Output of a DFT surrogate for possibly hypothetical materials.

KBiNpO6 (P4/mmm) / ML-r²SCAN / energy spacing of the two uppermost valence bands 0.011 eV
orthorhombic Ba$_{3}$SrO$_{4}$ (Cmmm) / ML-r2SCAN and r2SCAN+rVV10 / electronic part of the polarisability (α$_{el}$) 18.1 Å³ per formula unit
monoclinic Ba$_{12}$Mg$_{2}$Co$_{3}$Rh$_{3}$ (C2) / ML-r²SCAN / magnetization 0.010 T
rhombohedral silver sulfoiodide (R3) / ML-r²SCAN / largest piezoelectric energy harvesting (PEH) figure of merit 0.87 GPa
tetragonal Y$_{2}$AlAgO (P4/mmm) / ML-r²SCAN / Debye temperature θ$_{D}$ 365 K
orthorhombic Y$_{16}$Cr$_{3}$Ni$_{21}$PtRh$_{7}$ (Pmmm) / ML-r²SCAN / unscreened Drude ħω_p 2.27 eV
Ta14Mo2Ir12Rh (P2/c) / ML-r²SCAN / minimum principal-axis bare plasma energy ħω_p,min 4.21 eV
orthorhombic YNiZn (Cmcm) / ML-r²SCAN / longitudinal sound velocity 4.78 km/s